{"compound": "CaY2MnAl9Pd4", "space_group": "P-43m", "method": "ML-r2SCAN", "sunlight absorbed by an opaque piece [%]": 43.7}